Estimates for ideal, clean interfaces

According to ML-predicted r2SCAN+rVV10, PtCoO2(0001) grown on YI3(0001) (remark: this method failed a lab check: work of separation) has an ideal work of separation (W_sep) of 1.27 J m⁻².

According to ML-predicted r2SCAN+rVV10, Au2O3(110) grown on Sb2Te3(0001) has an ideal work of separation (W_sep) of 1.7 J m⁻².

At the ML-predicted r2SCAN+rVV10 level, fcc Co(111) grown on La2Pd2O5(100) (remark: this method failed a lab check: work of separation) shows an ideal work of separation (W_sep) of 1.46 J m⁻².

At the ML-predicted r2SCAN+rVV10 level, Pm-3n V3Sb(110) on Fm-3m Fe3Al(100) shows an ideal work of separation (W_sep) of 5.35 J m⁻².

According to ML-predicted r2SCAN+rVV10, ZrSi2(010) grown on CoB(001) has an ideal work of separation (W_sep) of 4.17 J m⁻².

According to ML-predicted r2SCAN+rVV10, Ag(001)/S-terminated Ti2SC(0001) (211 MAX type) (remark: this method has passed no lab check, and failed one on pairs that react) has a separation work of 1.63 J m⁻².

At the ML-predicted r2SCAN+rVV10 level, Fm-3m Ir(110) on Pm-3m PrMg(100) shows an ideal work of separation (W_sep) of 4.76 J m⁻².

At the ML-predicted r2SCAN+rVV10 level, Pt3Sn(111)/Sr-terminated SrMoO3(001) (cubic perovskite type) (remark: this method has passed no lab check, and failed one on pairs that react) shows a separation work of 1.55 J m⁻².

At the ML-predicted r2SCAN+rVV10 level, Cu(001)/Si-terminated Ti3SiC2(0001) (312 MAX type) (remark: this method has passed no lab check, and failed one on pairs that react) shows a separation work of 3.35 J m⁻².

According to ML-predicted r2SCAN+rVV10, Ca3WO6(001) grown on AgAuF4(100) has an ideal work of separation (W_sep) of 1.72 J m⁻².

According to ML-predicted r2SCAN+rVV10, Aem2 Ta3S2(010) on Fm-3m LaTe(100) has an ideal work of separation (W_sep) of 1.22 J m⁻².

According to ML-predicted r2SCAN+rVV10, Th(100) grown on CaMnO3(010) (remark: this method failed a lab check: work of separation) has an ideal work of separation (W_sep) of 4.29 J m⁻².

According to ML-predicted r2SCAN+rVV10, Cmcm CrB(111) on C2/m NbAs2(001) has an ideal work of separation (W_sep) of 3.45 J m⁻².

At the ML-predicted r2SCAN+rVV10 level, PaN(100) grown on CaHCl(001) (remark: this method failed a lab check: work of separation) shows an ideal work of separation (W_sep) of 0.61 J m⁻².

According to ML-predicted r2SCAN+rVV10, BaMoO4(001) grown on Ga2AsP(001) [zincblende (100)] has an ideal work of separation (W_sep) of 0.85 J m⁻².

At the ML-predicted r2SCAN+rVV10 level, Sb(0001) on Ta2C(01−12) (anti-CdI2 structure) (remark: this method has passed no lab check, and failed one on pairs that react) shows a separation work of 2.27 J m⁻².

According to ML-predicted r2SCAN+rVV10, TiAl(101)/Ta2C(0001) (anti-CdI2 type) (remark: this method has passed no lab check, and failed one on pairs that react) has a separation work of 4.5 J m⁻².

According to ML-predicted r2SCAN+rVV10, Fddd Sc2S3(001) on P-3m1 ZrS2(0001) has an ideal work of separation (W_sep) of 0.37 J m⁻².

According to ML-predicted r2SCAN+rVV10, CoGa3(001) grown on PbS(100) (remark: this method failed a lab check: work of separation) has an ideal work of separation (W_sep) of 1.28 J m⁻².

At the ML-predicted r2SCAN+rVV10 level, PtS(101) grown on Cu2O(110) shows an ideal work of separation (W_sep) of 1.41 J m⁻².

At the ML-predicted r2SCAN+rVV10 level, Mo(100) grown on ZnIn2Te4(001) (remark: this method failed a lab check: work of separation) shows an ideal work of separation (W_sep) of 2.66 J m⁻².

According to ML-predicted r2SCAN+rVV10, hexagonal Si3N4(10-10) grown on RbErS2(0001) has an ideal work of separation (W_sep) of 0.56 J m⁻².

At the ML-predicted r2SCAN+rVV10 level, VNi3(001) grown on KLaO2(10-14) (remark: this method failed a lab check: work of separation) shows an ideal work of separation (W_sep) of 1.44 J m⁻².

According to ML-predicted r2SCAN+rVV10, CoPt(101) grown on AlInN2(110) [wurtzite (10-10)] (remark: this method failed a lab check: work of separation) has an ideal work of separation (W_sep) of 1.85 J m⁻².